## MgZnTeS (P3m1)
ML-r²SCAN+rVV10 results
formation energy per atom: -1.02 eV per atom

## SrₓCa₁₋ₓSnO₃ (x = 0.5)/NaNbO₃ heterostructure (substrate: LaScO₃(001))
an ML model of a dielectric-dependent hybrid+SOC results
remark: this method failed a lab check
valence-band offset (Sr₀.₅Ca₀.₅SnO₃ minus NaNbO₃): -0.80 eV

## ThOTe (001) on a rhombohedral Al₂O₃ (01-12) substrate
ML-r²SCAN+rVV10 with HSE06 band edges results
valence-band offset (ThOTe minus Al₂O₃): 2.42 eV

## MgCd2Te3 (Cc), neutral Te vacancy, Te-rich
ML-r²SCANh results
E_form: 3.04 eV

## NaPb2ScO6 (R3)
ML-r²SCAN+U results
remark: without LO-TO splitting
highest optical phonon frequency at Γ: 597 1/cm

## RuP₂ (010) on a ScAl₃N₄ (010) [wurtzite (11-20)] substrate
ML-r²SCAN+rVV10 with HSE06 band edges results
valence-band offset (RuP₂ minus ScAl₃N₄): 1.86 eV

## Ca₂SiSe₄ (P2₁/m), neutral missing Se atom, Se-rich conditions
ML-r²SCAN+rVV10 results
E_form: 2.30 eV

## Zr16Ge4C5N15 (P3m1)
ML-DFT-r2SCAN results
shear modulus: 144 GPa

## NbC (100)–1L MoSi₂N₄ interface
ML-r²SCAN+rVV10 with HSE06 band edges results
remark: this method failed a lab check
electron injection barrier: 0.05 eV

## Cs₂MgSe₃ (010) (Cc)
ML-r²SCAN+rVV10 results
IP: 3.75 eV

## LaRhSb (P6₃/mmc)
ML-DFT-r2SCAN results
formation energy per atom: -1.09 eV per atom

## magnesium dititanate (023) (Cmcm), from the bulk band edges
ML-DFT-r2SCAN results
IP: 7.35 eV

## P-6m2 TaN(10-10) on Fm-3m Mg2Si(110)
ML-r²SCAN+rVV10 results
remark: this method failed a lab check
interfacial work of separation: 1.31 J m⁻²

## P63/mmc PdTe(10-10) on P63/mmc MoTe2(0001)
ML-r²SCAN+rVV10 results
remark: this method failed a lab check
interfacial work of separation: 0.33 J m⁻²

## YSb on a SiGe (110) substrate
ML-r²SCAN with HSE06 band edges results
remark: this method failed a lab check
electron injection barrier: 0.70 eV

## Cu₂Hg₂O₅ (P1)
ML-r²SCAN+rVV10 results
hole effective mass m_h*: 2.76 m₀

## amorphous Al₀.₆₄Y₀.₂₆Zr₀.₁O₁.₅₅
ML-r²SCAN with HSE06's shift results
remark: a learned potential made the glass; this method failed a lab check
estimated E_Tauc: 5.69 eV

## Ni7Sn3O2 (Cmmm), (001) surface
ML-DFT-r2SCAN results
r²SCAN ΔE_ads(H): -0.49 eV

## Sr4Cd2As2S3 (P3)
ML-DFT-HSE06 results
estimated band-gap energy: 1.58 eV

## PuAsO4 (C2/c)
ML-DFT-r2SCAN results
shear modulus: 50 GPa

## amorphous Fe₀.₈₃Co₀.₀₇B₀.₁
ML-DFT-r2SCAN results
remark: a learned potential made the glass
formation energy per atom: 0.08 eV per atom

## Pb₅O₄ (P4/nmm)
ML-r²SCAN+rVV10 results
estimated band-gap energy: 0.00 eV

## Bi (R-3m), dilute Ba solute
ML-r²SCAN+rVV10 results
solution energy relative to the elemental solute: -1.31 eV

## Li₅Nb₇S₁₄ (10-14) (R-3m)
ML-DFT-r2SCAN results
ΔE_ads(NH₃) at the r²SCAN level: -1.23 eV